Estimates from a network trained on simulations for possibly hypothetical materials (not simulated directly).

Calculations on Mg migration by the vacancy mechanism in MgBi3 in P63/mmc (path: the easiest) with ML-r2SCAN on a learned potential's paths yield a barrier height for migration of 0.60 eV.

Calculations on vacancy-mediated oxygen self-diffusion in ScSrBrO6 in P312 (ion charge: -2, path: the easiest) with ML-HSE06 on a learned potential's paths yield a barrier height for migration of 1.10 eV.